Machine-learning estimates for known or invented materials (not simulated directly):

With ML-r2SCAN with HSE06's shift, we obtain for La24.1Si14.8O52N9.2 glass (remark: a learned potential made the glass; this method failed a lab check) a predicted optical gap E_opt from Tauc extrapolation of 4.44 eV.
With ML-r2SCAN with HSE06's shift, we obtain for amorphous B83Co17 oxide (remark: a learned potential made the glass; this method failed a lab check) a predicted optical gap E_opt from Tauc extrapolation of 5.14 eV.
With ML-r2SCAN with HSE06's shift, we obtain for Se-Ge-As glass (16 at.% Ge and 15 at.% As, balance Se) (remark: a learned potential made the glass; this method failed a lab check) a predicted optical gap E_opt from Tauc extrapolation of 1.73 eV.
With ML-r2SCAN with HSE06's shift, we obtain for Ga35.9Si5.8O43.7N14.6 glass (remark: a learned potential made the glass; this method failed a lab check) a predicted optical gap E_opt from Tauc extrapolation of 3.25 eV.
Calculations on Hf22.9Sc13.6Te2.3O42.3N19 glass with ML-r2SCAN with HSE06's shift (remark: a learned potential made the glass; this method failed a lab check) yield a predicted optical gap E_opt from Tauc extrapolation of 3.48 eV.
With ML-r2SCAN with HSE06's shift, we obtain for amorphous Zr62Ni38 oxide (remark: a learned potential made the glass; this method failed a lab check) a predicted optical gap E_opt from Tauc extrapolation of 4.67 eV.
With ML-r2SCAN with HSE06's shift, we obtain for amorphous Ge55Se26S19 (remark: a learned potential made the glass; this method failed a lab check) a predicted optical gap E_opt from Tauc extrapolation of 0.69 eV.
Calculations on amorphous Si74Al26 oxynitride with 50% N with ML-r2SCAN with HSE06's shift (remark: a learned potential made the glass; this method failed a lab check) yield a predicted optical gap E_opt from Tauc extrapolation of 5.19 eV.